Output of a DFT surrogate (not simulated directly):

Calculations on cubic NbO(100) on hexagonal MoTe2(0001) with ML-r2SCAN+rVV10 (remark: this method failed a lab check) yield a work of separation of 1.5 J/m².

Calculations on Fe(110) bonded to Zr-terminated SrZrO3(101) with ML-r2SCAN+rVV10 (remark: this method failed a lab check) yield a work of separation of 1.7 J/m².

With ML-r2SCAN, we obtain for ZnCaSi2 (P-3m1) a formation energy of -0.3 eV/atom.

With ML-r2SCAN, we obtain for the (10-11) surface of Sr2Si (P-62m) a surface energy of 0.6 J/m2.

With ML-r2SCAN, we obtain for crystalline Cr3Hf in contact with Al2O3, with 4.5 interfacial O atoms per nm² (remark: a learned potential made the glass; this method failed a lab check) an effective work function of 3.7 eV.

With ML-r2SCAN, we obtain for amorphous Zr–Si–O–N (32.6 at.% Zr, 2.5 at.% Si, 54.5 at.% O and 10.4 at.% N) (remark: a learned potential made the glass) a static dielectric constant of 24.

Calculations on Zr2As3 (P-62m) with ML-r2SCAN+rVV10 yield an estimated band gap of 0.0 eV.

With ML-r2SCAN, we obtain for VNbSrO6 (I-4) an electron effective mass of 6 m_e.

Calculations on the (012) surface of BeCdTeS (I212121) with ML-r2SCAN yield an ionization potential of 5.8 eV.

With ML-r2SCAN+rVV10 with HSE06 band edges, we obtain for the cubic KMgF3(100)/cubic AlSb(111)A heterointerface, coincidence cell 2 a valence offset (film less substrate) of -6.2 eV.

Calculations on TaYF8 (Cccm) with ML-HSE06, on the structure from r2SCAN yield an electronic permittivity in HSE06 of 2.2.

With ML-r2SCAN+rVV10, we obtain for C16H20Cl2CuN4O10 (P-1) an estimated band gap of 1.8 eV.

Calculations on Mg2Ca5Sr4 (P2/m) with ML-r2SCAN yield an estimated band gap of 0.0 eV.

With ML-r2SCAN, we obtain for the (103) face of Mg17Po2Se9S6 (I4_1/amd) a surface energy of 0.6 J/m2.

Calculations on C4H8K2N4VO10 (P2_1/c) with ML-r2SCAN+U+rVV10 yield a hole mass of 19 m_e.

With ML-HSE06, we obtain for the Co_Sn defect in magnesium tin nitride (I-42d) (remark: further charges may be stable) a transition level above valence band (0/-1) of 1.4 eV.

With ML-r2SCAN, we obtain for MoN on an InGaP2(001) substrate an interface energy of -2.3 J/m².

With ML-r2SCAN+rVV10, we obtain for cubic Fe(110) on cubic Lu2O3(110) (remark: this method failed a lab check) a work of separation of 1.6 J/m².

Calculations on amorphous Ta–Ca–O (26.9 at.% Ta, 3 at.% Ca and 70.1 at.% O) with ML-r2SCAN+rVV10 (remark: a learned potential made the glass) yield a Young's modulus of 89 GPa.

With ML-r2SCAN, we obtain for Al7O9N (C2/m) a formation energy of -3.1 eV/atom.

Calculations on amorphous AgGeTeSe (atomic ratio Ag:Ge:Te:Se = 4:34:21:41) with ML-r2SCAN with HSE06's shift (remark: a learned potential made the glass; this method failed a lab check) yield an estimated Tauc gap of 0.8 eV.

Calculations on Fm-3m NbN(100) on Pm-3m TlBr(110) with ML-r2SCAN+rVV10 with HSE06 band edges (remark: this method failed a lab check) yield an electron barrier of -0.4 eV.

With ML-r2SCAN, we obtain for CaGe7N10 (P312) an electronic permittivity of 4.8.

Calculations on HfBa2Se4 (I4/mmm) with ML-r2SCAN+rVV10 yield an estimated band gap of 0.7 eV.

Calculations on ZrFr2Te3O12 (Pna2_1) with ML-r2SCAN yield a formation energy of -1.7 eV/atom.

Calculations on Hf8BC3N4 (R-3m) with ML-r2SCAN yield a bulk modulus of 257 GPa.

With ML-r2SCAN, we obtain for AuAl2 on a Si(100) substrate, with Ge segregated at the interface an interface energy of 1.1 J/m².

Calculations on a bilayer of BiP with ML-r2SCAN+rVV10 (remark: this method failed a lab check) yield a work of separation of 0.38 J/m².

Calculations on HgReO4 (P21/c) with ML-PBEsol yield a static dielectric constant of 8.

With ML-r2SCAN+rVV10 with HSE06 band edges, we obtain for Li on Cd's site in CsErCdTe3 (Cmcm) (remark: further charges may be stable; 4f levels left out) a transition level above valence band (0/-1) of 0.1 eV.

With ML-r2SCAN+rVV10, we obtain for AlZn2LiTe4 (Pmn2_1) a static dielectric constant of 9.

Calculations on β-Al1.25Ga0.75O3/β-Al1.25In0.25Ga0.5O3 on β-Al0.75Ga1.25O3(001) with an ML model of a dielectric-dependent hybrid with spin–orbit coupling (remark: this method failed a lab check) yield a hole barrier from the first layer into the second of 0.0 eV.